Estimates only: a machine-learned model predicted what each named method would give, and no value below is a calculation or measurement. Some random noise has been added.

The binding energy (separated minus paired, all defects neutral) that ML-HSE06 assigns to substitutional As as a nearest neighbour of one Ni atom in place of a host Si atom in silicon is 1.6 eV.
In ML-HSE06, the binding energy (neutral pair relative to its separate neutral parts, positive if bound) associated with germanium containing N at an interstitial site and Pt at a site normally held by Ge as nearest neighbours is 0.9 eV.
Note that the ML-HSE06 overall cluster binding energy (all species neutral, positive when more stable than the fully separated parts) for a cluster of two C and one Sb substituted next to a vacancy in Si is 2.67 eV.
The ML-HSE06 value of the binding energy (energy released when two neutral defects form a neutral pair) for C substituting for Ge and interstitial Ru side by side in Ge (Fd-3m) is 0.8 eV.
If you need the trapping energy (energy released when the neutral cluster binds one more neutral interstitial) for the defect in Ge made by adding an interstitial Ta atom to the dopant-decorated vacancy B2V, ML-HSE06 gives 4.8 eV.
The ML-HSE06 number for the pairwise binding energy of an extra Na atom between lattice sites with one Co atom in an interstitial position as its nearest neighbour in germanium (remark: all defects neutral) is 1.1 eV.
We report the ML-HSE06 total binding energy for the Ge2Sn2V complex in silicon (remark: all defects neutral) as about 2.7 eV.
The binding energy (separated minus paired, all defects neutral) that ML-HSE06 assigns to a defect pair in SiGe, ordered as zinc blende (the real alloy is random) with Ta at an interstitial site next to the Zn_Si substitutional defect is about 1.79 eV.
The ML-HSE06 number for the pair binding energy (neutral charge states, negative if unbound) of one Sb atom in place of a host Si atom with a substitutional Sb atom as its nearest neighbour in silicon is about 0.18 eV.
In the ML-HSE06 description of a pair of adjacent defects in SiGe (F-43m) comprising one P atom in place of a host Ge atom and W occupying one Ge site, the pairing energy (isolated neutral defects minus neutral pair, positive if bound) is about 1.4 eV.
The short answer is that the ML-HSE06 pairwise binding energy for Cd substituting for Ge immediately neighbouring an empty Si lattice site in SiGe, ordered as zinc blende (the real alloy is random) (remark: all defects neutral) is about 2.47 eV.
For SiGe (F-43m) containing substitutional S on the Si site and the W-on-Si substitution as nearest neighbours, we find the ML-HSE06 neutral complex binding energy to be 1.6 eV.
